Surrogate-model predictions

hexagonal lanthanum oxide in #164, diffusion of interstitial P, singly positive by estimated HSE => migration barrier 1.21 eV